These calculated values have been blurred a little, so none is exact

Compound & Space group & Case & Theory & Remark & Result \\
\hline
Hf0.5Zr0.5O2 in hafnia's polar orthorhombic form, with Hf and Zr in alternate (001) planes & - & substitutional Ti on the Hf site as a nearest neighbour of the Y-on-Zr substitution & approximate HSE06 & - & -1/-2 transition level relative to the CBM (downward) 2.22 eV \\
4H-SiC & P63mc & Cl substituting for C adjacent to one Si atom in place of a host C atom & approximate HSE06 & - & E_C − ε(+3/+2) 0.98 eV \\
monoclinic ZrO2 & P21/c & C on O's site next to Y on Zr's site & approximate HSE06 & - & ε(+3/+2) measured down from the conduction band edge 2.58 eV \\
diamond cubic Si & - & Te_Si substitution next to a F_i interstitial & approximate HSE06 & - & transition level below conduction band (+1/0) 0.14 eV \\
rutile TiO2 & - & vacant Ti site beside F on the O site & approximate HSE06 & sensitive to the host's soft mode; F_O–v_Ti(+2) can rearrange into a lower defect; the host may rearrange around F_O–v_Ti(+2); a lower state of F_O–v_Ti(+2) may be missing; the host may rearrange around F_O–v_Ti(+1); F_O–v_Ti can rearrange into a lower defect & distance of the +2/+1 level below the conduction band 3.14 eV \\
Si2N2O & Cmc21 & nearest-neighbour pair of a single O atom replacing N and the N vacancy & approximate HSE06 & - & charge transition level (-1/-2) below the conduction band minimum 1.18 eV \\
HfO2 & Pca21 & nearest-neighbor pair of an Y atom occupying a Hf site and substitutional N on the O sublattice & approximate HSE06 & - & +2/+1 thermodynamic level below the CBM 4.41 eV \\
germanium & - & Ge vacancy & approximate HSE06 & - & transition level below conduction band (-1/-2) 0.04 eV \\
α-Al2O3 & - & lanthanum substituting for aluminum paired with a missing aluminum atom & approximate HSE06 & La_Al–v_Al(-3) may not be converged; La_Al–v_Al can rearrange into a lower defect & transition level below conduction band (-1/-3) 6.1 eV \\
bixbyite Y2O3 & - & Ge_Y substitution beside an Al_Y substitution & approximate HSE06 & the host may rearrange around Al_Y–Ge_Y(+3) & transition level below conduction band (+3/+2) 4.74 eV \\
C & Fd-3m & C vacancy & approximate HSE06 & - & charge transition level (+1/0) below the conduction band minimum 4.48 eV \\